These calculated values have been blurred a little, so none is exact.

Based on approximate HSE06, the segregation energy (from the interior of Al0.5Ga0.5As) for Mn replacing Al or Ga at the interface of Al₀.₅Ga₀.₅As grown on GaAs(001) (1.56×10¹⁴ per cm²) is estimated at -0.09 eV.
For Zn substituting for Ge or Si at the interface of Ge grown on Si₀.₂₅Ge₀.₇₅(001) (1.59×10¹⁴ per cm²) (remark: the alloy is an ordered stand-in), the segregation energy (from the interior of Ge) expected from approximate r²SCAN is about 0.09 eV.
Q: What is the approximate HSE06 transition level above valence band (-3/-4) for Ta on Hf's site next to Y on Zr's site in HfZrO4 (Pc, an ordered alloy) (remark: some electrons of Ta_Hf–Y_Zr(-3) may be the host's own; some electrons of Ta_Hf–Y_Zr(-4) may be the host's own)? A: about 5.3 eV.
Evaluating the segregation energy (from the interior of Si0.5Ge0.5) for Sb substituting for Ge or Si at the Si₀.₅Ge₀.₅/Si(110) heterointerface (0.6×10¹⁴ per cm²) (remark: the alloy is an ordered stand-in) with approximate r²SCAN gives about 0.02 eV.
Approximate r2SCAN+rVV10 with HSE06 band edges predicts the electron barrier from the lower sheet into the upper for the HfSeS/MoTeSe vdW heterojunction to be -0.46 eV.
Evaluating the upper bound on the migration barrier (in all three dimensions) for interstitial F diffusion in 4H-SiC (No. 186, charge state -1) with approximate r²SCAN gives 3.62 eV.
